These calculated values have been blurred a little, so none is exact

TiO2 (I41/amd), interstitial Ag diffusion, anatase, charge +2, unpaired electrons: 1 by approximate r2SCAN -> migration barrier (in all three dimensions) 1.14 eV